In place of calculations or measurements, all entries below give a machine-learned model's estimate of what the named method would yield. Some random noise has been added.

Evaluating the pair binding energy (neutral defects, positive = bound) for Hf on Ce's site next to interstitial F in ceria (CeO2) (Fm-3m) with ML-DFT-HSE06 gives 2.9 eV.
We report the ML-DFT-HSE06 Eb for neutral pair from neutral constituents (positive = bound) for the complex formed by substitutional germanium and molybdenum in an interstitial position (Ge_Si–Mo_i) in Si-I as 0.21 eV.
If you need the Eb (neutral pair from neutral constituents, isolated defects minus complex) for Re on Ga's site next to interstitial F in wurtzite GaN (P63mc), ML-DFT-HSE06 gives about 2.2 eV.
Applied to the complex formed by Si-site Ba and Si-site Ca in zinc-blende SiGe (F-43m, an ordered alloy), ML-DFT-HSE06 gives the binding energy (positive if they attract) (between neutral defects) as about 1.6 eV.
If you need the binding energy (positive if they attract) (between neutral defects) for a substitutional yttrium impurity at the silicon site paired with interstitial fluorine in zinc-blende Si₀.₅Ge₀.₅ (F4̄3m, ordered alloy structure), ML-DFT-HSE06 gives 1.80 eV.
The ML-DFT-r2SCAN number for the work of separation of polar orthorhombic hafnia-structured ZrO2 (210) covered first with Zr at a dose of 2.6e14 cm^-2 and then with Au (001) (remark: not checked against measurements) is about 1.1 J m-2.
